# Learned estimates of DFT results for real and hypothetical materials (not simulated directly)

Calculations on SrGa4(112) [I4/mmm]/C(111) [Fd-3m] with ML-r²SCAN+rVV10 with HSE06 band edges (remark: this method failed a lab check) yield a Schottky barrier Φn of 4.24 eV.
With ML-vdW-DF3-opt2, we obtain for KTb2CuTe4 (Aea2) (remark: 4f levels left out) an estimated VBM–CBM gap of 0.50 eV.
Calculations on intermetallic Ti3MnIrPt (P4/mmm, tetragonal) with ML-DFT-r2SCAN yield a bulk modulus B of 186 GPa.
With ML-DFT-r2SCAN, we obtain for the AuGa2–GaN(10-10) interface an interface energy E_int of 1.20 J m⁻².
Calculations on P63/mmc InGaO3(0001) on Fm-3m LaSe(100) with ML-r²SCAN+rVV10 (remark: this method failed a lab check) yield an ideal work of separation (W_sep) of 2.16 J m⁻².
With ML-r²SCAN+rVV10, we obtain for Re(0001) on a graphite-type C(0001) substrate (remark: this method failed a lab check) a separation work of 0.79 J m⁻².
With ML-r²SCAN+rVV10 with HSE06 band edges, we obtain for monolayer ZrNCl on VN(100) (remark: this method failed a lab check) a Schottky barrier Φn of 0.09 eV.
Calculations on K dissolved in Rh at 750 K with ML-DFT-r2SCAN yield a free energy of grain boundary segregation of -1.70 eV.